Estimated by a model fitted to DFT

When Pnma Co2Si(001) on Fm-3m RbBr(100) is calculated with ML-estimated r2SCAN+rVV10 (remark: this method failed a lab check: work of separation), the work of separation W_sep is 0.5 J m-2.